To the reader: each result here is what a machine-learned model estimates the named functional would give, not a calculation or measurement. Some random noise has been added.

Using ML-predicted r2SCAN, we find that the segregation energy (negative when the best interface site is more stable than a site inside the semiconductor) for substitutional Zn where Cr (bcc) meets Si(001) (remark: an idealized interface) is -2.0 eV.
At the ML-predicted r2SCAN level, the segregation energy per dopant atom for the Ru_i defect at an interface site in the amorphous Ta0.6Si0.4O2.3/Si(001) stack (remark: an idealized interface; a learned potential made the glass) is -0.5 eV.
According to ML-predicted r2SCAN, the segregation energy for an interface between amorphous Ti0.8Si0.2O2 and SiGe(001) containing the Mg_Si substitutional defect (remark: an idealized interface; a learned potential made the glass) equals -2.7 eV.
ML-predicted HSE06 | Ru at an interstitial site as a nearest neighbour of one C atom in place of a host As atom in BAs (F-43m) | defect binding energy (pair and separate parts all uncharged, positive means bound) | 2.7 eV
